compound  space group  method  estimated direct gap Eg,dir with spin-orbit coupling included [eV]
Ga2BiP  I-42d, #122  ML-hybrid DFT (HSE06)  0.35